The following values are all machine-learning estimates of the named functional's results, rather than calculations or measurements. Some random noise has been added.

The table lists the estimated HSE interstitial binding energy (relative to the existing neutral cluster and a distant neutral interstitial, positive if bound) for Ti at an interstitial site held at the vacancy-dopant cluster MgV in Ge as 2.4 eV.
For the binding energy (isolated defects minus complex) for neutral defects of the C_F-Ge_Ca complex in fluorite CaF2, estimated HSE yields 5.4 eV.
We consider Fe(110) on rock salt-type NaCl(110) with Al at 1/3 monolayer coverage between them (remark: this method failed a lab check: a work of adhesion's change between two substrates), for which the estimated r2SCAN+rVV10 relaxed interfacial work of separation is about 0.8 J/m².
Note on interstitial W next to interstitial W in diamond-cubic Ge (Fd-3m): pair binding energy (positive = bound) for neutral pair from neutral constituents with estimated HSE is 1.8 eV.
Note on the aluminum-silver pair (Al_Si–Ag_Si) in diamond cubic silicon (Fd3̄m, cubic): binding energy of the complex (> 0 is attractive) for neutral pair from neutral constituents with estimated HSE is 0.6 eV.
